crystal  space group  system  theory  result
TaOs3  P6_3/mmc  -  ML-r2SCAN  plasma frequency 5.47 eV
ZnFeTe2  Pmma  (102) surface  ML-r²SCAN+rVV10  surface energy 0.39 J/m²